formula, symmetry, system, method, remark, result
orthorhombic Pd18Os4Mo5Mn15Ta6, Immm, -, ML-r2SCAN+rVV10, -, Drude plasma energy ħΩ_p 2.24 eV
TiN(001) on Li3PO4(010) (lithiophosphate structure), -, -, ML-r2SCAN+rVV10 with HSE06 band edges, -, electron injection barrier 2.70 eV
Ce(001)/PtSi(111) interface, -, -, ML-r2SCAN+rVV10, this method failed a lab check, work of separation (WoS) 3.30 J m-2
Pd(001) on AlN(11−20) (wurtzite structure), -, -, ML-r2SCAN+rVV10 with HSE06 band edges, -, electron injection barrier 3.46 eV
monolayer HfS2 on PtTe, -, -, ML-r2SCAN+rVV10, -, unrelaxed work of adhesion 0.28 J m-2
α-gallium trifluoride, -, -, ML-r²SCAN, without LO-TO splitting, highest phonon wavenumber at q = 0 (without LO–TO splitting) 637 1/cm
tetragonal Sr2SiO3F2, P4/nmm, "molybdenum-on-silicon substitution, at the defect's most favorable μ limit", ML-r2SCAN with HSE06 band edges, further charges may be stable, midgap formation energy 1.07 eV
a-As22S35Sn43, -, -, ML-r2SCAN with HSE06's shift, a learned potential made the glass; this method failed a lab check, estimated band gap energy by the Tauc method 0.58 eV
a-Si0.69B0.22Sr0.09O1.8, -, -, ML-r2SCAN+rVV10, a learned potential made the glass, mass per unit volume 2.39 g/cc
triclinic Fe2MnTlCl8, P1, -, ML-r2SCAN+U+rVV10, -, m_e* 14.4 m₀
tetragonal In2Ru3La12, I4/mmm, -, ML-r²SCAN, -, enthalpy of formation -0.32 eV per atom
orthorhombic Sm8Nd4Te6S3O12, Amm2, -, ML-r²SCAN, -, ε_∞ (r2SCAN) 7.86